a CuGa$_{2}$ contact on F-terminated diamond(001) was studied in ML-r2SCAN with HSE06 band edges (remark: this method failed a lab check), where its barrier height Φ$_{Bn}$ equals 1.42 eV.